These calculated values have been blurred a little, so none is exact.

Approximate HSE E<sub>bind</sub> (neutral defects, energy released on pairing) for an iron–lithium defect pair (Fe<sub>Ga</sub>–Li<sub>Ga</sub>) in monoclinic gallia: about 0.5 eV.
Approximate HSE | a beryllium–titanium defect pair (Be<sub>Ga</sub>–Ti<sub>Ga</sub>) in monoclinic gallia | E<sub>bind</sub> (neutral defects, energy released on pairing) | 3.40 eV
At the approximate HSE level, the highest TS energy among impurity hops for germanium-vacancy-assisted migration of germanium-site silicon in germanium (charge state -2, unpaired electrons: 2) (remark: The lowest form has the vacancy as far from the guest as the definition allows, so they may repel, and be kept together only by the definition; At the lowest form or the saddle a carrier is only weakly bound, and spreads over much of the supercell; If the spin changes on the way, to 0 unpaired electrons, the barrier in r2SCAN could be as low as 0.39 eV; If the spin changes on the way, to 0 unpaired electrons, the barrier in HSE06 could be as low as 0.41 eV) is 0.2 eV.
Approximate r²SCAN predicts the most negative segregation energy for B in the Ta matrix (T = 550 K) to be about -2.79 eV.
The short answer is that the approximate r2SCAN (Ansatz, on a learned potential's structure, mesh ang: 32) segregation energy per point defect for Mo Σ3(111) GB + O_i (site 2, 2× cell) is about -2.62 eV.
[approximate r²SCAN] The (1+/0) thermodynamic transition level above the valence band edge for a tungsten–oxygen defect pair (W<sub>In</sub>–O<sub>i</sub>) in indium gallium zinc oxide (P2/m, monoclinic, an ordered alloy) (remark: the host may rearrange around W_In–O_i(0)) is about 1.7 eV.
For interstitial O next to interstitial O in diamond cubic Si (Fd-3m), the E<sub>bind</sub> (neutral defects, energy released on pairing) at the approximate HSE level of theory is about 0.57 eV.
The approximate r²SCAN data give the migration energy (E<sub>m</sub>) parallel to [0 1 0] for diffusion of interstitial tantalum in orthorhombic yttrium(III) fluoride (Pnma, orthorhombic, charge state +5) (remark: The lowest form's or the saddle's largest moves, in the smaller cell and then in HSE06, add up to over 0.8 Å, so HSE06's value is less sure) as about 1.87 eV.
If you need the (1+/0) thermodynamic transition level below the conduction band edge for Ti on Si's site next to a vacancy of N in beta-Si3N4 (P63/m), approximate HSE gives about 3.94 eV.
Using approximate r2SCAN with HSE06 band edges, we find that the Schottky barrier to the conduction band for Mo<sub>3</sub>S<sub>4</sub> on top of β-Ga<sub>2</sub>O<sub>3</sub>(001) (remark: this method failed its lab check) is 0.38 eV.
Applied to AuCu on top of c-BN(001) (remark: this method failed its lab check), approximate r2SCAN with HSE06 band edges gives the Schottky barrier to the conduction band as 3.8 eV.
What does approximate r²SCAN give for the 2D migration barrier in the (0 0 1) plane of diffusion of interstitial helium in rhombohedral yttrium oxide fluoride (R-3m, rhombohedral, charge state 0)? 1.82 eV.
